{"formula": "Ca5TaFe5W", "sg": "Cmmm", "xc": "ML-DFT-r2SCAN", "bulk modulus B0 [GPa]": 42.7}
{"formula": "monoclinic Ca₂Sc₆Ga₈AgRh₃", "sg": "P2/m", "xc": "ML-DFT-r2SCAN", "bulk modulus B0 [GPa]": 85}
{"formula": "tetragonal O₅Pd₄Ga", "sg": "P4/mmm", "xc": "ML-DFT-r2SCAN", "bulk modulus B0 [GPa]": 185}
{"formula": "monoclinic Y₄Te₃S₄", "sg": "C2/m", "xc": "ML-r²SCAN+rVV10", "bulk modulus B0 [GPa]": 54}
{"formula": "Ca2UO5", "sg": "Pnma", "xc": "ML-r²SCAN+U", "bulk modulus B0 [GPa]": 109}
{"formula": "monoclinic CsOsC₃O₃Cl₃", "sg": "P2₁/c", "xc": "ML-DFT-r2SCAN", "bulk modulus B0 [GPa]": 8.7}
{"formula": "tetragonal Zn₇Bi(FeO₃)₆", "sg": "P4/nmm", "xc": "ML-DFT-r2SCAN", "bulk modulus B0 [GPa]": 166}
{"formula": "monoclinic Y₂PdAu₃Al₄", "sg": "Cm", "xc": "ML-DFT-r2SCAN", "bulk modulus B0 [GPa]": 114}
{"formula": "monoclinic DyAl₂PBr₆", "sg": "P2₁", "xc": "ML-r²SCAN+rVV10", "bulk modulus B0 [GPa]": 14.1}
{"formula": "tetragonal La₂PdMg₃P₄", "sg": "P-4m2", "xc": "ML-DFT-r2SCAN", "bulk modulus B0 [GPa]": 77}
{"formula": "triclinic C₂₂H₂₄CuN₄O₄", "sg": "P-1", "xc": "ML-r²SCAN+rVV10", "bulk modulus B0 [GPa]": 14.6}
{"formula": "rhombohedral CrNbF₆", "sg": "R-3m", "xc": "ML-r²SCAN+U", "bulk modulus B0 [GPa]": 34.5}
{"formula": "Ba2Ir2Pb2B", "sg": "C2/m", "xc": "ML-DFT-r2SCAN", "bulk modulus B0 [GPa]": 44.8}
{"formula": "tetragonal Cs₆BaAl₃Ga₅Te₁₂Se₄", "sg": "P4/nbm", "xc": "ML-r²SCAN+rVV10", "bulk modulus B0 [GPa]": 22.1}
{"formula": "rhombohedral CaBi₆", "sg": "R-3m", "xc": "ML-DFT-r2SCAN", "bulk modulus B0 [GPa]": 32.0}
{"formula": "orthorhombic Sc₄Bi₅As₂", "sg": "Cmmm", "xc": "ML-r²SCAN+rVV10", "bulk modulus B0 [GPa]": 63}